# A fitted model's guesses for known or invented materials

Compound; Space group; Functional; Remark; top zone-centre optical mode [cm^-1]
Cs2SnS3; C2/m, monoclinic; ML-r2SCAN+rVV10; without LO-TO splitting; 386